Estimates for ideal, clean interfaces

| formula | theory | remark | ideal work of separation [J/m^2] |
|---|---|---|---|
| hexagonal Zr(10-11) on top of orthorhombic PtSi(011) | ML-r2SCAN+rVV10 | - | 4.07 |
| P-3m1 La2O3(01-11) on F-43m CuBr(111)A | ML-r2SCAN+rVV10 | - | 0.76 |
| I-43d Y2C3(100) on P-6m2 WC(10-10) | ML-r2SCAN+rVV10 | - | 2.97 |
| cubic TaIr3(110) on top of cubic CoAl(100) | ML-r2SCAN+rVV10 | - | 6.45 |
| P63/mmc Co(0001) on Fm-3m Na2O(111) | ML-r2SCAN+rVV10 | this method failed a lab check: work of separation | 0.62 |
| trigonal MgBe2N2(0001) on top of monoclinic ScNbO4(010) | ML-r2SCAN+rVV10 | - | 0.89 |
| tetragonal CuInTe2(110) on top of tetragonal GeO2(110) | ML-r2SCAN+rVV10 | - | 0.76 |
| cubic YbPd(110) on top of orthorhombic P2O5(100) | ML-r2SCAN+rVV10 | this method failed a lab check: work of separation | 0.97 |
| monoclinic Nb6C5(11-1) on top of tetragonal W2B(211) | ML-r2SCAN+rVV10 | - | 3.99 |
| Tl(0001) on VB(101) (CrB structure) | ML-r2SCAN+rVV10 | this method has passed no lab check, and failed one on pairs that react | 1.74 |
| cubic Fe4N(110) on top of tetragonal MnPt(101) | ML-r2SCAN+rVV10 | - | 3.6 |
| orthorhombic YAlO3(100) on top of monoclinic HfSe3(10-1) | ML-r2SCAN+rVV10 | - | 0.99 |